These calculated values have been blurred a little, so none is exact

approximate HSE06 gives the Si_Hf-Sr_Hf pair in HfO2 (space group Pca21) a stabilization energy of the pair in Si_Hf(0) + Sr_Hf(-2) → Si_Hf–Sr_Hf(-2) of 1.09 eV. approximate HSE06 predicts that the nearest-neighbour pair of Zr at a site normally held by Si and Al at a site normally held by Si in alpha-quartz SiO2 has a binding energy when E_F lies at mid-gap of -0.14 eV.